These calculated values have been blurred a little, so none is exact.

For a complex of the O self-interstitial and the O self-interstitial (Oᵢ–Oᵢ) in monoclinic gallium(III) oxide, the approximate HSE06 metastable transition level below conduction band (-1/-2) is about 2.01 eV.
We consider a complex of a substitutional Mg impurity and a substitutional Mg impurity (Mg_C–Mg_C) in diamond (carbon), for which the approximate HSE06 metastable transition level below conduction band (-1/-2) is about 5.10 eV.
Density functional theory with approximate HSE06 puts the metastable transition level below conduction band (0/-1) for interstitial O next to interstitial O in InGaZnO4 (P2/m, an ordered alloy) at -0.42 eV.
For a complex of N at the O position and Ga at the Hf position (N_O–Ga_Hf) in monoclinic ordered Hf₀.₅Zr₀.₅O₂ (Pc, an ordered alloy), the approximate HSE06 metastable transition level below conduction band (+1/0) is 2.82 eV.
Here the metastable transition level below conduction band (+1/0) for a complex of a Li interstitial defect and the Hf vacancy (Liᵢ–V_Hf) in m-hafnia (remark: the host may rearrange around v_Hf–Li_i(+1); the host may rearrange around v_Hf–Li_i(0)) is given by approximate HSE06 as about 4.37 eV.
Density functional theory with approximate HSE06 puts the metastable transition level below conduction band (+2/+1) for Ga on Cd's site next to a vacancy of Te in zinc-blende CdTe (F-43m) at about 1.19 eV.
The approximate HSE06 value of the metastable transition level below conduction band (-1/-2) for a complex of Si at the B position and C at the N position (Si_B–C_N) in h-boron nitride (P6₃/mmc) (remark: C_N–Si_B(-2) may not be converged) is about 1.58 eV.
The short answer is that the approximate HSE06 metastable transition level below conduction band (-5/-6) for a complex of Li at the Be position and B at the Be position (Li_Be–B_Be) in wurtzite beryllia (remark: B_Be–Li_Be(-6) can rearrange into a lower defect; some electrons of B_Be–Li_Be(-6) may be the host's own; B_Be–Li_Be(-6) may not be converged) is 0.15 eV.
The approximate HSE06 prediction for the metastable transition level below conduction band (-1/-2) of a complex of a Cu interstitial defect and Al at the Si position (Cuᵢ–Al_Si) in quartz (silicon dioxide) (P3₂21) (remark: the host may rearrange around Al_Si–Cu_i(-2)) is about 1.90 eV.
Question: For a complex of Sr at the La position and Sr at the La position (Sr_La–Sr_La) in hexagonal lanthana (remark: the host may rearrange around Sr_La–Sr_La(0)), what is the metastable transition level below conduction band (0/-1) in approximate HSE06? Answer: 3.9 eV.
Approximate HSE06 | a complex of Ti at the In position and N at the O position (Ti_In–N_O) in c-indium(III) oxide | metastable transition level below conduction band (+4/+3) | about 2.33 eV
With approximate HSE06, the metastable transition level below conduction band (-1/-2) for a complex of Sn at the Hf position and Al at the Hf position (Sn_Hf–Al_Hf) in baddeleyite-type hafnia is 1.3 eV.
We consider C at the O position (C_O) in baddeleyite (zirconium dioxide), for which the approximate HSE06 metastable transition level below conduction band (-1/-2) is 2.3 eV.
For the metastable transition level below conduction band (-1/-2) for a complex of a Li interstitial defect and the Hf vacancy (Liᵢ–V_Hf) in baddeleyite-type hafnia, the approximate HSE06 value is about 3.6 eV.
The metastable transition level below conduction band (-1/-2) obtained with approximate HSE06 for the Hf vacancy (V_Hf) in monoclinic hafnia (P2₁/c) (remark: the host may rearrange around v_Hf(-1)) is about 3.22 eV.
